- amorphous Si–Al–Zr–O–N (22.3 at.% Si, 7.9 at.% Al, 5.7 at.% Zr, 56.4 at.% O and 7.7 at.% N): ML-r2SCAN+rVV10 (remark: a learned potential made the glass) density 2.99 g/cm³
- amorphous In49Sn32Cr19 oxide: ML-r2SCAN+rVV10 (remark: a learned potential made the glass) density 6.38 g/cm³
- amorphous Si–Ca–O–N (36.3 at.% Si, 5.4 at.% Ca, 18.6 at.% O and 39.6 at.% N): ML-r2SCAN+rVV10 (remark: a learned potential made the glass) density 2.88 g/cm³
- amorphous FeZrSi (atomic ratio Fe:Zr:Si = 83:10:7): ML-r2SCAN meta-GGA (remark: a learned potential made the glass) density 7.32 g/cm³
- amorphous Zr–Hf–Al–O (21 at.% Zr, 9.5 at.% Hf, 3.4 at.% Al and 66.1 at.% O): ML-r2SCAN+rVV10 (remark: a learned potential made the glass) density 6.48 g/cm³
- amorphous Zn–Zr–O (29.9 at.% Zn, 13.4 at.% Zr and 56.7 at.% O): ML-r2SCAN+rVV10 (remark: a learned potential made the glass) density 5.53 g/cm³
- amorphous CuFeNb (atomic ratio Cu:Fe:Nb = 66:29:5): ML-r2SCAN meta-GGA (remark: a learned potential made the glass) density 8.55 g/cm³
- amorphous Zr–Ta–Hf–Mg–O (14 at.% Zr, 13.7 at.% Ta, 1.9 at.% Hf, 2.2 at.% Mg and 68.2 at.% O): ML-r2SCAN+rVV10 (remark: a learned potential made the glass) density 6.81 g/cm³